Output of a DFT surrogate for materials that may not exist:

77.3MgO·22.7Al₂O₃ glass by ML-r2SCAN+rVV10 (remark: a learned potential made the glass) → gravimetric density 3.0 g/cm³
LaIn3O6 (space group Ia-3) by ML-PBE0 → static relative permittivity 13
monoclinic SSeSnZn (space group C2/c) by ML-r2SCAN meta-GGA → electronic dielectric permittivity ε_el (r2SCAN meta-GGA) 9
orthorhombic O₆SrV₂ (space group Pnma), Sm(V) defect by ML-r2SCAN with HSE06 band edges (remark: further charges may be stable; 4f levels left out) → acceptor ionization energy (0/-) 2.0 eV
cubic BaSb₁₂V₄ (space group Im3̄), diffusion of interstitial antimony, ion charge: 2, path: the easiest by ML-HSE06 on a learned potential's paths → migration energy ΔE_m 0.4 eV
orthorhombic C₂HfO₄ (space group Pbcn), (001) surface by ML-r2SCAN+rVV10 → surface energy γ 0.3 J m⁻²
Si₁₄As₂₇Se₅₉ glass by ML-r2SCAN+D3 (remark: a learned potential made the glass) → formation energy per atom -0.2 eV/atom
orthorhombic Mg₃Mn₃S₂Se₄ (space group Fddd), (111) surface by ML-r2SCAN+rVV10 → surface energy γ 0.7 J m⁻²